Machine-learning estimates for materials that may not exist:

Calculations on the (010) surface of TiSi in Pnma with ML-r²SCAN yield a work function of 3.97 eV. With ML-r²SCAN, we obtain for a neutral Rh vacancy in Rh2Co in P2/m (Rh-rich) a formation energy of 1.70 eV. With ML-r²SCAN with HSE06's shift, we obtain for amorphous Na54Si40B6 oxide (remark: a learned potential made the glass; this method failed a lab check) an estimated Tauc gap of 5.25 eV. Calculations on diamond(001) with a ScB2 overlayer with ML-r²SCAN with HSE06 band edges (remark: this method failed a lab check) yield an electron barrier of 4.09 eV. With ML-r²SCAN+rVV10, we obtain for glassy 54HfO2–40.2SnO2–5.8Al2O3 (mol%) (remark: a learned potential made the glass) a Young's modulus of 141 GPa. With ML-r²SCAN with HSE06 band edges, we obtain for Sc_Zn in AlInZnO4 in Cmcm, no. 63 (remark: further charges may be stable) a transition level above valence band (+1/0) of 3.29 eV. With ML-r²SCAN+rVV10, we obtain for glassy 52.6GeO2–31.6HfO2–10.5TiO2–5.3Bi2O3 (mol%) (remark: a learned potential made the glass) a Young's modulus of 79 GPa. With ML-r²SCAN with HSE06 band edges, we obtain for Te_O in BiLuO3 in C2/c, no. 15 (in the growth regime where the defect forms most readily) (remark: further charges may be stable) a formation energy with Fermi level in mid gap of 3.77 eV. With ML-r²SCAN, we obtain for Ti4W5Pt in C2/c a shear modulus of 89 GPa. Calculations on Co26Ge15 in P-6m2, no. 187 with ML-r²SCAN yield a plasma frequency of 1.91 eV. Calculations on GaBa3B6PO16 in Amm2, no. 38 with ML-r²SCAN yield an electronic permittivity by r2SCAN of 2.86. Calculations on Zn4SeS3 in P-43m with ML-r²SCAN (remark: without LO-TO splitting) yield a highest zone-center phonon of 307 cm⁻¹. Calculations on Ga8Cd7HgP8S8 in Cm, no. 8 with ML-HSE06 yield an estimated band gap of 1.89 eV. With ML-r²SCAN+rVV10 with HSE06 band edges, we obtain for Au(001) on a LiF(110) substrate an electron barrier of 6.49 eV. Calculations on La2Cd2As3P in I4mm, no. 107 with ML-HSE06 yield an estimated band gap of 0.00 eV. Calculations on Y4MgIn3F16 in C2 with ML-HSE06 yield an estimated band gap of 1.04 eV.